# Output of a DFT surrogate for real and hypothetical materials (not calculations)

| crystal | space group | system | functional | remark | result |
|---|---|---|---|---|---|
| scheelite lutetium orthophosphate | - | (211) face, from the bulk band edges | ML-r2SCAN meta-GGA | - | ionization potential (IP) 8.0 eV |
| Pb$_{6}$SnO$_{8}$ | F-43m, #216 | - | ML-r2SCAN meta-GGA | - | estimated VBM–CBM gap 2.5 eV |
| a-Ge$_{30}$Sb$_{12}$Te$_{58}$ | - | - | an ML model of a learned potential | - | density ρ 5.7 g/cm^3 |
| amorphous SiO2/HfO2 with an oxide layer of 75% Nd and 25% Te | - | - | ML-r2SCAN meta-GGA | a learned potential made the glass; this method failed a lab check; the HfO2 is largely crystalline | gate threshold voltage shift -0.55 V |
| BaMg$_{2}$As$_{2}$ | P-3m1, #164 | - | ML-GW (G₀W₀@r²SCAN) | - | estimated VBM–CBM gap 2.1 eV |
| orthorhombic Bi$_{2}$SiO$_{5}$(100)/cubic LiCl(100) junction | - | - | ML-r²SCAN+rVV10 with HSE06 band edges | - | valence band lineup (Bi$_{2}$SiO$_{5}$ measured from LiCl) 0.1 eV |
| Fr$_{2}$MnTiS$_{4}$ | Fddd, #70 | (100) face, from the bulk band edges | ML-HSE06 hybrid DFT | - | ionization potential (IP) 5.1 eV |
| F-43m ScNiSb(110) on F-43m AlP(110) | - | - | ML-r²SCAN+rVV10 with HSE06 band edges | - | valence band lineup (ScNiSb measured from AlP) 1.5 eV |
| Sc$_{6}$IrO$_{12}$ | R-3, #148 | - | ML-r2SCAN meta-GGA | - | estimated VBM–CBM gap 1.0 eV |
| amorphous Si87Ba13 oxide | - | - | ML-r²SCAN with HSE06's shift | a learned potential made the glass; this method failed a lab check | estimated Tauc gap 6.6 eV |
| Ba2LaNbO6 | I4/m | - | ML-r2SCAN meta-GGA | - | electronic contribution to the dielectric constant from r2SCAN 4.5 |
| Ti$_{9}$NbZn$_{2}$ | P-6, #174 | (0001) face | ML-r2SCAN meta-GGA | - | E$_{surf}$ 2.0 J/m^2 |
| Ir6BeWGa4 | P4mm | - | ML-GGA-PBEsol | - | ΔE$_{f}$ -0.4 eV/atom |
| Mg$_{2}$MnCr$_{3}$O$_{12}$ | P2$_{1}$, #4 | single O ↔ Cr site swap, charge: 0 | ML-r²SCAN+U | - | close anti-site pair energy 6.2 eV |
| C6H14Ge3N2O6 | P21212 | (010) surface | ML-r²SCAN+rVV10 | - | ionization potential (IP) 5.8 eV |
| Rb$_{2}$Cd$_{2}$Zn$_{3}$F$_{12}$ | P2$_{1}$3, #198 | - | ML-r2SCAN meta-GGA | - | m$_{h}$ 4 m0 |